Machine-learning estimates, not calculations

Formula, Theory, Remark, Interfacial work of separation [J/m^2]
I4/mcm Co2B(110) on I4/mcm TiSb2(101), ML-predicted r²SCAN+rVV10, -, 3.5
film of Mn₂Au(001) [I4/mmm] on HfZrO₄(001) [P1̄] [baddeleyite (001)], ML-predicted r²SCAN+rVV10, this method failed a lab check: work of separation, 1.8
P-6m2 MoP(0001) on Fm-3m Al(100), ML-predicted r²SCAN+rVV10, -, 4.7
Pa-3 RuS2(100) on Pn-3m Cu2O(110), ML-predicted r²SCAN+rVV10, -, 1.1
film of TiGa₃(112) [I4/mmm] on Nb₂AlC(0001) [P6₃/mmc], ML-predicted r²SCAN+rVV10, -, 4.1
film of Nb₅N₆(101̄2) [P6₃/mcm] on CaF₂(111) [Fm3̄m], ML-predicted r²SCAN+rVV10, this method failed a lab check: work of separation, 0.9
film of TiAl₃(112) [I4/mmm] on CoSi₂(110) [Fm3̄m], ML-predicted r²SCAN+rVV10, -, 3.3
P2/c InNbO4(110) on F-43m TaRuSb(110), ML-predicted r²SCAN+rVV10, -, 1.7
film of Al(110) [Fm3̄m] on Na(111) [Im3̄m], ML-predicted r²SCAN+rVV10, -, 0.9
film of CuInS₂(101) [I4̄2d] on Ba₄Ta₂O₉(0001) [P6₃/m], ML-predicted r²SCAN+rVV10, -, 0.6
film of Li₃Sb(111) [Fm3̄m] on KO(111) [Cmce], ML-predicted r²SCAN+rVV10, -, 0.8
film of CoSi(100) [P2₁3] on Ru₂B₃(101̄0) [P6₃/mmc], ML-predicted r²SCAN+rVV10, -, 3.9
Pm-3m MgAu(111) on I4/mmm TiAl3(001), ML-predicted r²SCAN+rVV10, -, 2.7
film of Cu₂CdSnS₄(001) [I4̄2m] on SrTiO₃(100) [Pm3̄m], ML-predicted r²SCAN+rVV10, -, 0.8
P4/mmm FeNi(001) on Imm2 SrSi6N8(110), ML-predicted r²SCAN+rVV10, this method failed a lab check: work of separation, 4
R-3m Ti5Al2C3(0001) on Pnma YAlO3(001), ML-predicted r²SCAN+rVV10, this method failed a lab check: work of separation, 2.5
film of SnO(001) [P4/nmm] on NdOCl(001) [P4/nmm], ML-predicted r²SCAN+rVV10, -, 0.2
Pnna SnWO4(010) on F-43m AlAs(110), ML-predicted r²SCAN+rVV10, -, 0.4
Pnma Ni2Ge(001) on Pmc21 ScAlN2(100) [wurtzite (11-20)], ML-predicted r²SCAN+rVV10, this method failed a lab check: work of separation, 2.2
film of Pd(110) [Fm3̄m] on BaMoO₃(100) [Pm3̄m], ML-predicted r²SCAN+rVV10, -, 2.2
CoAl(110) coating on NaTaO₃(010), ML-predicted r²SCAN+rVV10, this method failed a lab check: a work of adhesion's change between two substrates, 0.6
film of Ag(100) [Fm3̄m] on TiB₂(101̄2) [P6/mmm], ML-predicted r²SCAN+rVV10, -, 2.4
film of NbAu₂(101̄0) [P6/mmm] on ZrS₂(0001) [P3̄m1], ML-predicted r²SCAN+rVV10, this method failed a lab check: work of separation, 2
film of GeSe(001) [Pnma] on BaF₂(110) [Fm3̄m], ML-predicted r²SCAN+rVV10, -, 0.2